These calculated values have been blurred a little, so none is exact

Crystal  Space group  Case  Method  Remark  Result
wurtzite AlN  P63mc  Si on Al's site next to a vacancy of N  approximate HSE06  -  transition level above valence band (0/-1) 4.9 eV
monoclinic HfO2  -  Nb_Hf-N_i associate  approximate HSE06  Nb_Hf–N_i can rearrange into a lower defect  transition level above valence band (+3/+2) 1.81 eV
anatase (TiO2)  -  N_O-Va_O associate  approximate HSE06  N_O–v_O(+1) is lower with its parts further apart; a level of N_O–v_O may be missing  binding energy (positive if they attract) (N_O(-1) + v_O(+2) → N_O–v_O(+1)) 0.16 eV
β-Ga2O3  C2/m  Fe on Ga's site next to Si on Ga's site  approximate HSE06  -  binding energy (positive if they attract) (Fe_Ga(0) + Si_Ga(+1) → Fe_Ga–Si_Ga(+1)) 0.37 eV
zircon-type HfSiO4  -  F_O-Va_O associate  approximate HSE06  -  transition level above valence band (-2/-3) 6.15 eV
monoclinic HfZrO4  Pc  C_O-Sc_Hf associate, compositionally ordered alloy  approximate HSE06  -  transition level above valence band (-1/-3) 3.22 eV
wurtzite GaN  P6_3mc  Sn_Ga-Va_Ga associate  approximate HSE06  -  binding energy (positive if they attract) (Sn_Ga(+1) + v_Ga(-3) → Sn_Ga–v_Ga(-2)) 1.72 eV
alpha-Al2O3  R-3c  F_O-Va_Al associate  approximate HSE06  F_O–v_Al(+3) can rearrange into a lower defect; the host may rearrange around F_O–v_Al(+3); v_Al(+2) can rearrange into a lower defect; the host may rearrange around v_Al(+2); v_Al can rearrange into a lower defect  binding energy (positive if they attract) (F_O(+1) + v_Al(+2) → F_O–v_Al(+3)) 0.7 eV
low quartz (SiO2)  -  P_Si-Zr_Si associate  approximate HSE06  -  binding energy (positive if they attract) (between neutral defects) 1.04 eV
4H-SiC  -  Mn hopping between interstitial positions, charge state +2, unpaired electrons: 5  approximate r²SCAN  -  migration barrier (within the (0 0 1) plane) 2.7 eV
rutile SnO2  -  Ga_Sn-Ga_Sn associate  approximate HSE06  -  transition level below conduction band (-1/-2) 1.69 eV
Sc2O3  Ia-3  Co migration by the interstitial mechanism, bixbyite, charge +3  approximate r²SCAN  r2SCAN's barrier changed by -0.30 eV from the smaller supercell to the larger, so it may not be converged in the cell's size; At the highest saddle the closed shell isn't the lowest electronic state; If the spin changes on the way, to 2 unpaired electrons, the barrier in r2SCAN in the smaller cell could be as low as 2.16 eV; If the spin changes on the way, to 4 unpaired electrons, the barrier in r2SCAN could be as low as 2.07 eV; If the spin changes on the way, to 4 unpaired electrons, the barrier in HSE06 could be as low as 1.94 eV  migration barrier (in all three dimensions) 3.03 eV
m-ZrO2  -  O_i-O_i associate  approximate HSE06  O_i–O_i(0) is lower with its parts further apart  binding energy (positive if they attract) (O_i(0) + O_i(0) → O_i–O_i(0)) 0.04 eV
zinc-blende GaAs  F-43m  S_As-Te_As associate  approximate HSE06  -  binding energy (positive if they attract) (Fermi level at the valence band's top) -0.28 eV
beta-Si3N4  -  Si_N-Va_N associate  approximate HSE06  Si_N–v_N(-4) may not be converged; at or just beyond a band edge in HSE06  transition level above valence band (-3/-4) 5.63 eV
zinc-blende ZnSe  -  Cl hopping between interstitial positions, charge state +1  approximate r²SCAN  -  migration barrier (in all three dimensions) 0.73 eV
BN  P63/mmc  Cr migration by the interstitial mechanism, hexagonal, charge +1, unpaired electrons: 5  approximate r²SCAN  -  migration barrier (within the (0 0 1) plane) 0.2 eV
bixbyite In2O3  Ia-3  Al on In's site next to N on O's site  approximate HSE06  -  binding energy (positive if they attract) (between neutral defects) 0.39 eV
rock-salt MgO  -  F_O-Na_Mg associate  approximate HSE06  -  binding energy (positive if they attract) (between neutral defects) 6.74 eV
diamond cubic Si  Fd-3m  S on Si's site next to interstitial O  approximate HSE06  -  binding energy (positive if they attract) (S_Si(+2) + O_i(0) → S_Si–O_i(+2)) 0.37 eV
rhombohedral LaAlO3  -  Va_Al-Va_O associate  approximate HSE06  -  transition level above valence band (-2/-3) 4.9 eV